Estimates, from a fitted model

For each compound: ML-estimated band gap [electron volts]; ML-estimated enthalpy of formation [eV per atom]; ML-estimated bulk modulus [GPa]; ML-estimated shear modulus [GPa]
Zn0.99Cu0.01CO3 | 5.1 -1.68 127 54
Al4As3P | 2.1 -0.65 78 44.4
Cd0.405Ba0.0034Sr0.3326Mg0.259F2 | 7.6 -3.38 68 27.3
Ag3PS3 | 2.4 -0.23 33.6 8.6
Na3B2P3Cl24 | 4.2 -1.09 9.4 4.45
AlAgSeS2 (Cmc2_1, No. 36) | 2.2 -0.69 31.9 13.9
Rb2TiCu2Te4 | 1.3 -0.78 23.9 13.6
SrGa2GeS6 | 3.2 -1.14 43.6 22.5